Surrogate-model predictions

cubic RuAl (110)/trigonal Ti2O (01-11) interface
functional: ML-r2SCAN+rVV10
ideal work of separation (W_sep): 3.86 J m⁻²

P42/nmc HfO2(001) on Pcca BiGaO3(100)
functional: ML-r2SCAN+rVV10
ideal work of separation (W_sep): 1.47 J m⁻²

P63/mmc Mg(0001) on Pm-3m ZrRh3(100)
functional: ML-r2SCAN+rVV10
ideal work of separation (W_sep): 3.62 J m⁻²

P-6m2 WC(10-11) on P6/mmm YSi2(11-20)
functional: ML-r2SCAN+rVV10
ideal work of separation (W_sep): 3.13 J m⁻²

half-Heusler LiAlSi (110)/tetragonal CuInSe2 (110) interface
functional: ML-r2SCAN+rVV10
ideal work of separation (W_sep): 1.57 J m⁻²

hexagonal Ru (0001)/hexagonal Tm (10-11) interface
functional: ML-r2SCAN+rVV10
ideal work of separation (W_sep): 4.19 J m⁻²

CsCl-type YAg (100)/P-Ti3AlC (110) interface
functional: ML-r2SCAN+rVV10
ideal work of separation (W_sep): 3.25 J m⁻²

scheelite-type SrZnF4 (001)/orthorhombic BiInO3 (100) interface
functional: ML-r2SCAN+rVV10
ideal work of separation (W_sep): 1.13 J m⁻²